Output of a DFT surrogate for known or invented materials (not simulated directly):

* Hg2UKCs2S6 (space group P-1, no. 2): ML-r2SCAN+rVV10 hole effective mass mh* 6.0 m0
* CaHf2Zr3N6 (space group C2/m): ML-r2SCAN bulk modulus K 236 GPa
* RhMoW (space group I4mm, no. 107), V_Rh (q = 0), in the rhodium-rich limit: ML-r2SCAN energy of formation 2.92 eV
* Cu2As/AlGaN2(0001) Schottky junction: ML-r2SCAN with HSE06 band edges (remark: this method failed a lab check) n-type SBH 1.59 eV
* cubic lithium oxide (111) on top of cubic TbHg(100): ML-r2SCAN+rVV10 (remark: this method failed a lab check) work per unit area to separate the interface into two free surfaces 1.10 J/m²
* Zn3NiLa (space group P21/m, no. 11): ML-r2SCAN plasma energy 3.57 eV
* Zn9LaCa2 (space group R-3m, no. 166): ML-r2SCAN plasma energy 4.31 eV
* YAl0.5Sc0.5O3/BiAl0.25Sc0.75O3 on Na0.5Ag0.5SbO3(001): an ML model of a dielectric-dependent hybrid + SOC (remark: this method failed a lab check) valence band discontinuity ΔEv (positive if higher in YAl0.5Sc0.5O3) -1.18 eV
* tetragonal Ir3Si(101) on top of hexagonal lithium phosphide (0001): ML-r2SCAN+rVV10 (remark: this method failed a lab check) work per unit area to separate the interface into two free surfaces 2.02 J/m²
* Zn0.4375Cd0.375Mg0.1875S0.1875Te0.8125/zinc telluride interface, strained to ZnTe (001): ML-HSE06 + SOC (remark: this method failed a lab check) valence band discontinuity ΔEv (positive if higher in Zn0.4375Cd0.375Mg0.1875S0.1875Te0.8125) -0.19 eV
* Gd2ScIrN4 (space group Cmmm, no. 65), (111) surface plane: ML-r2SCAN surface energy σ 1.43 J/m²
* SrZr0.5Ti0.5O3/KNbO3 on PrScO3(001): an ML model of a dielectric-dependent hybrid + SOC (remark: this method failed a lab check) conduction band discontinuity ΔEc (positive if higher in KNbO3) -1.41 eV
* Sn4PdNi (space group P4/mmm, no. 123): ML-r2SCAN estimated electronic band gap 0.00 eV
* amorphous Si89B11 oxynitride with 11% N: ML-r2SCAN (remark: a learned potential made the glass) static dielectric constant 4.08
* TiCaGe3O9 (space group R-3, no. 148): ML-r2SCAN optical dielectric constant calculated with r2SCAN 4.03
* a-Si58N33B9 (ρ = 2.877 g/cm³): ML-r2SCAN (remark: a learned potential made the glass) static dielectric constant 14.9
* InMgLaTe3 (space group Cmcm, no. 63): ML-r2SCAN+rVV10 hole effective mass mh* 0.68 m0
* In in Cu at 900 K: ML-r2SCAN free energy of grain boundary segregation -0.54 eV
* In4Hg2O2SeS4Cl2 (space group Pm, no. 6): ML-r2SCAN+rVV10 shear modulus G 14.5 GPa
* trigonal magnesium bromide (0001)/orthorhombic indium monosulfide (101) heterostructure: ML-r2SCAN+rVV10 with HSE06 band edges valence band discontinuity ΔEv (positive if higher in MgBr2) -2.51 eV
* Ag2S2O5 (space group C2, no. 5): ML-r2SCAN+rVV10 electron effective mass 1.34 m0
* BeZn3Se4 (space group P-43m, no. 215), Li_Zn: ML-HSE06 (remark: further charges may be stable) trap level Et − Ev (0/-1) 0.13 eV
* CsTiO2 (space group R-3m), (0001) surface: ML-r2SCAN E_ads(O) from r2SCAN 0.00 eV
* Nb4AlTe4Se4 (space group R3m, no. 160): ML-r2SCAN+rVV10 estimated electronic band gap 0.08 eV
* WNa3F8 (space group C2/c, no. 15): ML-HSE06 estimated electronic band gap 2.58 eV
* Li2BeSiO4 (lithium beryllium silicate) (space group Pmn21, no. 31), (010) surface plane, from the bulk band edges: ML-r2SCAN valence band maximum below the vacuum level 6.63 eV
* a-TaO2.14N0.24: ML-r2SCAN (remark: a learned potential made the glass) static dielectric constant 20.8
* Cs2CuCoC6N6 (space group Fm-3m, no. 225), (100) surface plane, from the bulk band edges: ML-HSE06 valence band maximum below the vacuum level 7.34 eV
* In15GaO24 (space group R-3): ML-r2SCAN static dielectric constant 12.1
* Pt2NiIn3AlNb2Zr (space group P21, no. 4), T = 300 K: ML-r2SCAN κ_lat without phonon-isotope scattering 7.4 W/m·K
* Zn2TiO4 (zinc orthotitanate) (space group Cmc21, no. 36): ML-r2SCAN (remark: without LO-TO splitting) ω_max(Γ) 720 cm-1
* amorphous Hf59Mo22Zr19 oxide: ML-r2SCAN+rVV10 (remark: a learned potential made the glass) mass density 7.59 g/cm^3